Estimates from a network trained on simulations for known or invented materials (not first-principles results)

When rhombohedral TmKS2 (R-3m) is calculated with ML-r2SCAN+rVV10, the Debye temperature is 309 K.